# Values estimated by a neural network for possibly hypothetical materials

Calculations on spinel Co₂MnS₄ with ML-r2SCAN yield an incompressibility of 108 GPa. Calculations on Ge₂Nd₂Sn [No. 127] with ML-r2SCAN yield an incompressibility of 69 GPa. Calculations on Al₄Ba₂PdRh [No. 38] with ML-r2SCAN yield an incompressibility of 54 GPa. Calculations on SbSi₂Ta₄ [No. 58] with ML-r2SCAN yield an incompressibility of 187 GPa. With ML-r²SCAN+U, we obtain for N₁₅Ru₅Sr₆ [No. 194] an incompressibility of 96 GPa. With ML-r2SCAN, we obtain for Cu₃Se₂Te [No. 6] an incompressibility of 56 GPa. Calculations on Be₂HMnO₆ [No. 8] with ML-r2SCAN yield an incompressibility of 59 GPa. With ML-r2SCAN, we obtain for Hf2Zn5Fe5Pd4 [Fmmm] an incompressibility of 144 GPa.